Every entry in this file is a machine-learned estimate of what the listed functional would return, not a calculated or measured result. Some random noise has been added.

The short answer is that the estimated DFT-HSE06 pair binding energy (isolated defects minus complex) for neutral pair from neutral constituents for La$_\text{Ge}$-Ca$_\text{Ge}$ in diamond-cubic Ge is 2.6 eV.
Using estimated DFT-r2SCAN, we find that the minimum segregation energy (interface minus semiconductor interior, at the most favourable site) for nitrogen on a host lattice site where a-Ho0.7Si0.3O1.41N0.16 meets Ge(100) (remark: an idealized interface; a learned potential made the glass) is about -1.4 eV.
Estimated relaxed work of separation (impurity left on the energetically preferred surface) for an interface holding oxygen impurities at 1.7e14 cm⁻² between CuZn(110) and rock salt-type TaN(001) (remark: not checked against measurements) (estimated DFT-r2SCAN): 1.1 J/m^2.
The association energy for neutral defects (positive means attraction) for the Ag-Zn pair (Ag_Hf–Zn_Hf) in hafnon (hafnium silicate), according to estimated DFT-HSE06, is about -0.05 eV.
With exchange and correlation described by estimated r²SCAN+rVV10, the relaxed separation energy per unit area for the Nb(110)/Ru-terminated RuSi(111) stack with 2.6 nitrogen atoms per square nanometre between the layers (remark: this method has passed no lab check, and failed one on pairs that react) is 4.1 J/m^2.
With the estimated DFT-r2SCAN functional, the relaxed work of separation for a layer of Au(111) on a substrate of NbN(001) with phosphorus at a coverage of 0.81 ML sandwiched between them (remark: not checked against measurements) works out to 0.6 J/m^2.
For an interstitial molybdenum atom added to the vacancy-centred In2V cluster in diamond-cubic Ge (Fd-3m), we find the estimated DFT-HSE06 capture energy (drop in energy on adding one neutral interstitial to the neutral cluster) to be 2.0 eV.
As for the a-Y2O3/Si(100) heterointerface hosting bismuth at a site normally held by Si (remark: an idealized interface; a learned potential made the glass), the dopant segregation energy (best interface site relative to the semiconductor interior, negative if the interface is preferred) with estimated DFT-r2SCAN comes out at 0.11 eV.
Turning to the Ba-N pair (Ba_Si–Nᵢ) in zinc-blende GeSi (modeled as an ordered alloy), the estimated DFT-HSE06 complex binding energy (positive means attraction) for neutral pair from neutral constituents amounts to 1.6 eV.
When the aluminum interstitial at the Si(111) face beneath a layer of V4As3 (remark: an idealized interface) is treated with estimated DFT-r2SCAN, the dopant segregation energy (positive if the dopant prefers the semiconductor interior to every interface site) is -1.94 eV.
The estimated DFT-HSE06 number for the interstitial binding energy (relative to the existing neutral cluster and a distant neutral interstitial, positive if bound) of the vacancy-dopant cluster Be2V in diamond-cubic Ge (Fd-3m) with an interstitial oxygen atom attached is about 2.9 eV.
The pair binding energy obtained with estimated DFT-HSE06 for one sulfur atom adsorbed on the sheet with the Zr_Mo substitutional defect as its nearest neighbour in monolayer MoSe2 (remark: all defects neutral) is about 1.50 eV.
If you need the complex binding energy for neutral defects (positive if bound) for the (Sc_W–Ta_W) defect complex in 2H-Se2W (P6_3/mmc), estimated DFT-HSE06 gives 0.35 eV.
What does estimated DFT-HSE06 give for the binding energy (positive if they attract) (between neutral defects) of the (S_O–Li_Ga) defect complex in monoclinic gallium(III) oxide? 1.5 eV.
